A fitted model's guesses for known or invented materials.

[ML-r2SCAN+rVV10 with HSE06 band edges] monoclinic CoSbP in C2, No. 5, point defect V(Sb), in the growth that favours it most (remark: further charges may be stable): defect formation energy with EF halfway between the VBM and CBM = 2.67 eV